Surrogate-model predictions

cubic MgPd(110)/pyrite-type PtAs₂(110) stack by ML-predicted r²SCAN+rVV10 (remark: this method failed a lab check: work of separation) → work of separation W_sep 2.2 J m-2
cubic FeS₂(100)/trigonal Rb₂PtC₂(101̄0) stack by ML-predicted r²SCAN+rVV10 → work of separation W_sep 0.5 J m-2
orthorhombic Ag₂BaSnSe₄(010)/tetragonal KInTe₂(100) stack by ML-predicted r²SCAN+rVV10 → work of separation W_sep 0.7 J m-2
AgMg(110)/Sn-terminated SrSnO₃(010) interface by ML-predicted r²SCAN+rVV10 (remark: this method failed a lab check: a work of adhesion's change between two substrates) → work of separation W_sep 2.1 J m-2
rhombohedral NiBr₂(0001)/hexagonal AlN(101̄0) stack by ML-predicted r²SCAN+rVV10 → work of separation W_sep 0.4 J m-2
orthorhombic Cu₂GeTe₃(101)/cubic Ge(111) stack by ML-predicted r²SCAN+rVV10 (remark: this method failed a lab check: work of separation) → work of separation W_sep 1.7 J m-2
SiO₂(001) [I4̄2d]/orthorhombic RuSb₂(101) stack by ML-predicted r²SCAN+rVV10 → work of separation W_sep 1.5 J m-2
hexagonal Sr(101̄1)/rhombohedral RbYS₂(101̄4) stack by ML-predicted r²SCAN+rVV10 (remark: this method failed a lab check: work of separation) → work of separation W_sep 0.6 J m-2
tetragonal VNi₃(101)/tetragonal MnPd(101) stack by ML-predicted r²SCAN+rVV10 → work of separation W_sep 4.3 J m-2
cubic LaPt₂(110)/tetragonal CuAlSe₂(110) stack by ML-predicted r²SCAN+rVV10 (remark: this method failed a lab check: work of separation) → work of separation W_sep 1.8 J m-2
NaTl-type LiGa(100)/A15 Nb₃Te(110) stack by ML-predicted r²SCAN+rVV10 → work of separation W_sep 3.3 J m-2
P-3m1 Ni2In3(01-11) on Im-3m Li(110) by ML-predicted r²SCAN+rVV10 → work of separation W_sep 1.9 J m-2
rhombohedral SrCN₂(011̄2)/tetragonal CuGaSe₂(101) stack by ML-predicted r²SCAN+rVV10 → work of separation W_sep 0.6 J m-2
Pm-3m MgAu(110) on Pm-3m NbIr3(100) by ML-predicted r²SCAN+rVV10 → work of separation W_sep 3.4 J m-2
NiAs-type RhTe(101̄0)/palmierite-type Ba₃P₂O₈(0001) stack by ML-predicted r²SCAN+rVV10 (remark: this method failed a lab check: work of separation) → work of separation W_sep 0.3 J m-2
rock-salt InTe(111)/rhombohedral YI₃(0001) stack by ML-predicted r²SCAN+rVV10 (remark: this method failed a lab check: work of separation) → work of separation W_sep 0.2 J m-2
C15 HfMo₂(110)/pyrochlore Ca₂Nb₂O₇(110) stack by ML-predicted r²SCAN+rVV10 (remark: this method failed a lab check: work of separation) → work of separation W_sep 2.1 J m-2
orthorhombic LaYO₃(110)/cubic TiNiSn(110) stack by ML-predicted r²SCAN+rVV10 → work of separation W_sep 1.6 J m-2
Ce(111)/CaZrO₃(001) interface by ML-predicted r²SCAN+rVV10 (remark: this method failed a lab check: a work of adhesion's change between two substrates) → work of separation W_sep 1.6 J m-2
cubic RuAl(100)/hexagonal LaZn₅(101̄0) stack by ML-predicted r²SCAN+rVV10 → work of separation W_sep 4.3 J m-2
R-3m LaCuO2(01-12) on R-3m Ba3Nb2O8(01-12) by ML-predicted r²SCAN+rVV10 → work of separation W_sep 1.1 J m-2
orthorhombic YGe(010)/cubic SrCl₂(110) stack by ML-predicted r²SCAN+rVV10 (remark: this method failed a lab check: work of separation) → work of separation W_sep 0.6 J m-2
Fm-3m Cu(110) on P21/m Ta2Se3(10-1) by ML-predicted r²SCAN+rVV10 → work of separation W_sep 1.3 J m-2
cubic CoSi₂(111)/WC-type ZrTe(112̄0) stack by ML-predicted r²SCAN+rVV10 → work of separation W_sep 2.2 J m-2